According to ML-HSE, Ba6Sr3Ag6Sb8 (space group Pm) has a predicted bandgap energy of 0.53 eV.

At the ML-HSE level, Sc5SiS4 (space group I4/m) shows a predicted bandgap energy of 0.00 eV.

At the ML-HSE level, Cs7Rb2Ag3As2I6 (space group R-3m) shows a predicted bandgap energy of 2.19 eV.

According to ML-HSE, Bi2O2ICl (space group Cc) has a predicted bandgap energy of 2.67 eV.

At the ML-HSE06+D3 level, Cu2MnGeTeSe3 (space group Cm, no. 8) shows a predicted bandgap energy of 1.05 eV.

According to ML-DD-r2SCANH with spin-orbit coupling, Tl2Mo2As3P3O24 (space group Fmm2, no. 42) has a predicted bandgap energy of 4.80 eV.

At the ML-HSE level, Gd2Th2O6Se (space group I4/mmm, no. 139) shows a predicted bandgap energy of 3.12 eV.

At the ML-HSE level, AgTl4P3TeS (space group R3m, no. 160) shows a predicted bandgap energy of 0.19 eV.

At the ML-HSEsol level, Y2Cu5Be2Ga3 (space group C2/m) shows a predicted bandgap energy of 0.00 eV.

According to ML-HSE, Mn4Sb2S7 (space group Pnn2, no. 34) has a predicted bandgap energy of 1.56 eV.

At the ML-HSE level, C7H9NO2 (space group P-1, no. 2) shows a predicted bandgap energy of 4.12 eV.

At the ML model of an optimally tuned hybrid with spin-orbit coupling level, MgBe2N2 (space group P-3m1, no. 164) shows a predicted bandgap energy of 6.34 eV.

At the ML-HSE level, K4CaPuFe2O9 (space group Immm) shows a predicted bandgap energy of 2.06 eV.

According to ML-HSE, Ba3Ca2O5 (space group P1, no. 1) has a predicted bandgap energy of 3.73 eV.

At the ML-HSE level, Mo2Be2C3 (space group P-6m2, no. 187) shows a predicted bandgap energy of 0.00 eV.

At the ML-HSE level, CdPb2SnS4 (space group Pmma) shows a predicted bandgap energy of 0.79 eV.

At the ML-HSE level, Ba2Sc2RuS10 (space group P-6m2, no. 187) shows a predicted bandgap energy of 1.49 eV.

According to ML-HSE, Cs2Rb2Y2FeAsS2 (space group P21, no. 4) has a predicted bandgap energy of 0.34 eV.

At the ML-HSE level, BaB2ON2 (space group Pca21, no. 29) shows a predicted bandgap energy of 3.78 eV.

At the ML-HSE level, Rb3AlP2 (space group P1, no. 1) shows a predicted bandgap energy of 1.43 eV.

At the ML-HSE level, BaRa3Li4F20 (space group P-6m2) shows a predicted bandgap energy of 1.96 eV.

At the ML-GW (G0W0@r2SCAN+U) level, Zn3CoO4 (space group Pmc21, no. 26) shows a predicted bandgap energy of 2.11 eV.

At the ML-HSE level, CuBe4O5 (space group P-4m2, no. 115) shows a predicted bandgap energy of 3.08 eV.

According to ML-HSE, ZrSi5N8 (space group Pnma, no. 62) has a predicted bandgap energy of 3.49 eV.